Surrogate-model predictions

With surrogate r²SCAN+rVV10, we obtain for Pm-3m LiTl(100) on P4/nmm BaHfN2(001) (remark: this method failed a lab check: work of separation) a separation work of 0.7 J/m².
With surrogate r²SCAN+rVV10, we obtain for the KBr(001)/Ir(001) interface (remark: this method failed a lab check: a work of adhesion's change between two substrates) an ideal work of separation (W_sep) of 0.6 J/m².
With surrogate r²SCAN+rVV10, we obtain for the Cmcm Pd3Te2(010)/Fm-3m YSe(100) interface a separation work of 2.1 J/m².
With surrogate r²SCAN+rVV10, we obtain for Pm-3m Ti3AlN(110) on Ama2 Sr2SnS4(100) (remark: this method failed a lab check: work of separation) a separation work of 1.8 J/m².
With surrogate r²SCAN+rVV10, we obtain for the P6_3/mmc BaAgSb(10-12)/F-43m InSb(110) interface a separation work of 0.9 J/m².
Calculations on the Pna2_1 BiInO3(110)/Pbcm CaNb2O4(100) interface with surrogate r²SCAN+rVV10 yield a separation work of 1.2 J/m².
With surrogate r²SCAN+rVV10, we obtain for the Pm-3m HoTl(100)/Fm-3m Ca(100) interface a separation work of 1.7 J/m².
Calculations on the Fd-3m YRh2(111)/P2_1/m ZrSe3(001) interface with surrogate r²SCAN+rVV10 (remark: this method failed a lab check: work of separation) yield a separation work of 2.1 J/m².
Calculations on Pm-3m NbIr3(111) on C2/c ZnSiO3(100) with surrogate r²SCAN+rVV10 (remark: this method failed a lab check: work of separation) yield a separation work of 2.1 J/m².
With surrogate r²SCAN+rVV10, we obtain for the Pm-3m Ti3InN(100)/Pbca PdSe2(001) interface (remark: this method failed a lab check: work of separation) a separation work of 2.7 J/m².
Calculations on the Pm-3m PrMg(110)/P2_1/c MoO2(10-1) interface with surrogate r²SCAN+rVV10 yield a separation work of 3 J/m².
With surrogate r²SCAN+rVV10, we obtain for the Fm-3m NiSi2(110)/Fm-3m PbSe(110) interface (remark: this method failed a lab check: work of separation) a separation work of 0.8 J/m².
With surrogate r²SCAN+rVV10, we obtain for the P6_322 Ni3N(11-21)/Cmcm VB(001) interface a separation work of 4.9 J/m².
With surrogate r²SCAN+rVV10, we obtain for the Pmmn CuTe(001)/Fm-3m YSe(100) interface a separation work of 1.1 J/m².
Calculations on the Pm-3m LaZn(110)/C2/c BiVO4(010) interface with surrogate r²SCAN+rVV10 (remark: this method failed a lab check: work of separation) yield a separation work of 2.1 J/m².
With surrogate r²SCAN+rVV10, we obtain for the Im-3m Cs(110)/Fm-3m Cu(111) interface a separation work of 1 J/m².
Calculations on P-3m1 PtSe2(0001) on P4/mmm TaRu(111) with surrogate r²SCAN+rVV10 yield a separation work of 2 J/m².
Calculations on the P4/mmm CoPt(001)/P-4m2 InGaAs2(001) [zincblende (100)] interface with surrogate r²SCAN+rVV10 (remark: this method failed a lab check: work of separation) yield a separation work of 3 J/m².
Calculations on Fm-3m PtSn2(110) on I41/amd YSi2(101) with surrogate r²SCAN+rVV10 yield a separation work of 1.5 J/m².
With surrogate r²SCAN+rVV10, we obtain for P213 CoSi(100) on P6/mmm ZrB2(10-11) a separation work of 3.3 J/m².
With surrogate r²SCAN+rVV10, we obtain for the R32 Ni3Se2(01-12)/Pnma SrHfO3(001) interface (remark: this method failed a lab check: work of separation) a separation work of 0.9 J/m².
Calculations on Pm-3m SrHg(100) on Pm-3m ScRh3(111) with surrogate r²SCAN+rVV10 yield a separation work of 2.3 J/m².
With surrogate r²SCAN+rVV10, we obtain for the Fm-3m Ni(100)/P2_1/c As2Se3(010) interface (remark: this method failed a lab check: work of separation) a separation work of 2 J/m².
With surrogate r²SCAN+rVV10, we obtain for the Fm-3m VH2(110)/F-43m SiC(110) interface (remark: this method failed a lab check: work of separation) a separation work of 3.1 J/m².